Learned estimates of DFT results for real and hypothetical materials (not simulated directly)

Formula  Space group  Case  Method  Remark  Result
Ir₃V–a-HfO₂ interface, with 2 O/nm² at the interface  -  -  ML-r2SCAN meta-GGA  a learned potential made the glass; this method failed a lab check  effective work function 4.72 eV
CuGaSe₂(110) [I4̄2d] covered by CuBSe₂(101) [I4̄2d]  -  -  ML-r2SCAN+rVV10 with HSE06 band edges  -  ΔEv (CuBSe₂ relative to CuGaSe₂) 0.22 eV
amorphous Si52Al26Sc14Ti8 oxide  -  -  ML-r2SCAN meta-GGA  a learned potential made the glass  estimated bandgap energy with band tails included 3.39 eV
Ba₃AlP₃  No. 64  (010)-oriented surface  ML-r2SCAN+rVV10  -  surface energy 0.52 J m-2